Estimates for ideal, clean interfaces

| crystal | theory | remark | result |
|---|---|---|---|
| Fm-3m Cu(110) on R-3m RbLuS2(10-14) | estimated r²SCAN+rVV10 | this method failed a lab check: work of separation | work per unit area to separate the interface into two free surfaces 0.91 J m⁻² |
| P-3m1 Zr5Te6(10-11) on Pm-3m SrZrO3(110) | estimated r²SCAN+rVV10 | this method failed a lab check: work of separation | work per unit area to separate the interface into two free surfaces 0.99 J m⁻² |
| ErMg(111)/Ti2AlN(0001) | estimated r²SCAN+rVV10 | - | work per unit area to separate the interface into two free surfaces 3.26 J m⁻² |
| tetragonal MoO2(100)/Ni3C(01-12) | estimated r²SCAN+rVV10 | - | work per unit area to separate the interface into two free surfaces 1.88 J m⁻² |
| I4/mmm In(101) on I4/mcm Mo5Ge3(110) | estimated r²SCAN+rVV10 | - | work per unit area to separate the interface into two free surfaces 2.23 J m⁻² |
| Cs(110)/HfPdSn(100) | estimated r²SCAN+rVV10 | this method failed a lab check: work of separation | work per unit area to separate the interface into two free surfaces 0.86 J m⁻² |
| SrRuO3(100)/TaNi2(001) | estimated r²SCAN+rVV10 | - | work per unit area to separate the interface into two free surfaces 2.9 J m⁻² |
| ScBO3(10-14)/Sr2SnS4(010) | estimated r²SCAN+rVV10 | - | work per unit area to separate the interface into two free surfaces 0.56 J m⁻² |
| TiN(100)/RbHoSe2(0001) | estimated r²SCAN+rVV10 | this method failed a lab check: work of separation | work per unit area to separate the interface into two free surfaces 0.24 J m⁻² |
| Pm-3m NbIr3(110) on F-43m AlAs(110) | estimated r²SCAN+rVV10 | this method failed a lab check: work of separation | work per unit area to separate the interface into two free surfaces 3.74 J m⁻² |
| Fm-3m HfB12(110) on P63/mmc BaAgSb(10-10) | estimated r²SCAN+rVV10 | this method failed a lab check: work of separation | work per unit area to separate the interface into two free surfaces 1.36 J m⁻² |
| PdTe(0001)/TaN(10-10) [P-62m] | estimated r²SCAN+rVV10 | - | work per unit area to separate the interface into two free surfaces 2.87 J m⁻² |
| CsCl(100)/CaS(100) | estimated r²SCAN+rVV10 | - | work per unit area to separate the interface into two free surfaces 0.41 J m⁻² |
| AgMg(110) on YSi(010) (CrB structure) | estimated r²SCAN+rVV10 | this method has passed no lab check, and failed one on pairs that react | reversible work per unit area to separate the interface into two free surfaces 1.54 J m⁻² |
| AlB2(0001)/PtSi(100) | estimated r²SCAN+rVV10 | - | work per unit area to separate the interface into two free surfaces 2.71 J m⁻² |
| Sb(01-15)/GdAlO3(001) | estimated r²SCAN+rVV10 | this method failed a lab check: work of separation | work per unit area to separate the interface into two free surfaces 0.23 J m⁻² |
| TiN(100)/Ir2Si(001) | estimated r²SCAN+rVV10 | - | work per unit area to separate the interface into two free surfaces 2.35 J m⁻² |
| Pm-3m TiRe(100) on P6/mmm ThNi2(0001) | estimated r²SCAN+rVV10 | - | work per unit area to separate the interface into two free surfaces 5.5 J m⁻² |
| Fm-3m Au(111) on P63/mmc Ti2AlN(0001) | estimated r²SCAN+rVV10 | - | work per unit area to separate the interface into two free surfaces 4.78 J m⁻² |
| Os(0001)/Nb5Si3(100) | estimated r²SCAN+rVV10 | - | work per unit area to separate the interface into two free surfaces 5.07 J m⁻² |
| PbO(001) (litharge structure)/Y(0001) interface | estimated r²SCAN+rVV10 | this method failed a lab check: a work of adhesion's change between two substrates | reversible work per unit area to separate the interface into two free surfaces 0.73 J m⁻² |
| Fd-3m SrPd2(100) on P-3m1 Sb2Te(0001) | estimated r²SCAN+rVV10 | - | work per unit area to separate the interface into two free surfaces 1.51 J m⁻² |
| MgPd(110)/fcc Co(111) | estimated r²SCAN+rVV10 | - | work per unit area to separate the interface into two free surfaces 3.12 J m⁻² |
| RbCaF3(110)/ScNiBi(110) | estimated r²SCAN+rVV10 | - | work per unit area to separate the interface into two free surfaces 1.24 J m⁻² |